Surrogate-model predictions

Compound & Functional & Remark & Work of interfacial separation [J/m^2] \\
\hline
P41212 SiO2(101) on C2/c Ta2O5(100) & ML-predicted r2SCAN+rVV10 & - & 2.09 \\
NbO (100)/Bi (01$\bar{1}$2) interface & ML-predicted r2SCAN+rVV10 & - & 2.1 \\
Be (10$\bar{1}$0)/NbAs (103) interface & ML-predicted r2SCAN+rVV10 & - & 2.06 \\
NbSb$_2$ (20$\bar{1}$)/FeF$_2$ (101) interface & ML-predicted r2SCAN+rVV10 & this method failed a lab check: work of separation & 0.89 \\
trigonal La$_2$O$_3$ (0001)/trigonal SiO$_2$ (10$\bar{1}$1) interface & ML-predicted r2SCAN+rVV10 & - & 2.85 \\
Ti$_2$O (0001)/ScTaO$_4$ (010) interface & ML-predicted r2SCAN+rVV10 & this method failed a lab check: work of separation & 2.48 \\
TaMoN (001)/SrO (100) interface & ML-predicted r2SCAN+rVV10 & this method failed a lab check: work of separation & 0.81 \\
MgB$_2$ (10$\bar{1}$1)/PdAs$_2$ (110) interface & ML-predicted r2SCAN+rVV10 & - & 1.88 \\
Ti$_6$Ge$_5$ (010)/Pt (100) interface & ML-predicted r2SCAN+rVV10 & - & 4.91 \\
Cu$_3$Al (021)/Tc (10$\bar{1}$1) interface & ML-predicted r2SCAN+rVV10 & - & 4.19 \\
Sn (110)/KLaS$_2$ (10$\bar{1}$1) interface & ML-predicted r2SCAN+rVV10 & this method failed a lab check: work of separation & 0.54 \\
I4/mcm Pt3Ge(101) on Pm-3m LaPb3(110) & ML-predicted r2SCAN+rVV10 & - & 2.31 \\
Nb$_3$S$_4$ (10$\bar{1}$0)/WN (10$\bar{1}$2) interface & ML-predicted r2SCAN+rVV10 & - & 2.39 \\
ZrSi (010)/ErAs (100) interface & ML-predicted r2SCAN+rVV10 & - & 1.38 \\
Lu (10$\bar{1}$0)/SrNbO$_3$ (010) interface & ML-predicted r2SCAN+rVV10 & - & 2.4 \\
P-3m1 PtTe2(0001) on I4/mmm La2O2Te(101) & ML-predicted r2SCAN+rVV10 & this method failed a lab check: work of separation & 0.51 \\
YGe (111)/FePd (101) interface & ML-predicted r2SCAN+rVV10 & - & 2.67 \\
Pt (100)/NiS (11$\bar{2}$0) interface & ML-predicted r2SCAN+rVV10 & - & 2.52 \\
F-43m ZrCoBi(100) on Imma Zn2SnO4(001) [spinel (100)] & ML-predicted r2SCAN+rVV10 & - & 2.03 \\
Fm-3m VH2(110) on R-3m RbTbSe2(0001) & ML-predicted r2SCAN+rVV10 & this method failed a lab check: work of separation & 0.32 \\
Hf$_3$Al$_3$C$_5$ (0001)/BAs (111)B interface & ML-predicted r2SCAN+rVV10 & this method failed a lab check: work of separation & 3.04 \\
Cmcm Sr2Ta2O7(010) on Pnma YScO3(001) & ML-predicted r2SCAN+rVV10 & - & 1.42 \\
Im-3m Cr(100) on P42/mnm SnO2(101) & ML-predicted r2SCAN+rVV10 & this method failed a lab check: work of separation & 4.5 \\
Mo$_2$C (101)/W$_2$C (101) interface & ML-predicted r2SCAN+rVV10 & - & 6.93 \\